compound  symmetry  case  functional  remark  result
tetragonal GeO4Sr  P4/mmm  -  ML-r²SCAN  -  bulk modulus B 118 GPa
monolayer MoSe2/CoSi2(111) interface  -  -  ML-r²SCAN+rVV10  -  ideal work of separation (unrelaxed) 0.40 J/m^2
PbTiO3/SrZr0.75Hf0.25O3 on LaGaO3(001)  -  -  an ML model of a dielectric-dependent hybrid+SOC  this method failed a lab check  ΔEv (first layer relative to the second layer) 1.54 eV
zirconium-tungsten-boron-phosphorus glass (64 at.% Zr, 26 at.% W, 7 at.% B and 3 at.% P)  -  -  ML-r²SCAN  a learned potential made the glass  formation energy relative to the pure elements 0.05 eV per atom
monoclinic AgBe2F8Na3  C2/c  -  ML-GGA-PBEsol  -  ion-clamped dielectric constant 2.18
amorphous SiO2/HfO2 stack with an oxide layer whose cations are 75% scandium and 25% tantalum  -  -  ML-r²SCAN  a learned potential made the glass; this method failed a lab check; the HfO2 is largely crystalline  ΔVt -0.100 V
TaGe2  P6222  (11-22) surface  ML-r²SCAN  -  workfunction 4.41 eV
rhombohedral B2BaHfO6  R-3c  Ti dopant on a Hf site  ML-r²SCAN with HSE06 band edges  further charges may be stable  trap level Et − Ev (0/-) 4.22 eV
MnAs2S4 in bilayer form  -  -  ML-r²SCAN+rVV10  this method failed a lab check  work of separation W_sep 0.299 J/m^2
C6H14CuO8  P21/c  -  ML-r²SCAN  -  low-frequency dielectric constant 4.30
rhombohedral Al4MgSc3 (10-11) surface  R-3m  -  ML-r²SCAN  -  r²SCAN ΔE_ads(F) -2.63 eV
orthorhombic Ho7Sc  Immm  -  ML-r²SCAN  4f levels left out  estimated bandgap 0.00 eV
Tb3Ni6Ga2  Im-3m  -  ML-r²SCAN  -  ρ(300 K) 113 μΩ-cm
AuAlP2S6  C2  (001) surface  ML-r²SCAN+rVV10  -  VBM depth below vacuum 6.10 eV
Ca3Ag on amorphous SiO2  -  -  ML-r²SCAN  a learned potential made the glass; this method failed a lab check  effective gate work function φm,eff 3.00 eV
trigonal O2SY2  P-3m1  neutral S vacancy, S-rich regime  ML-r²SCAN  -  ΔEf 5.38 eV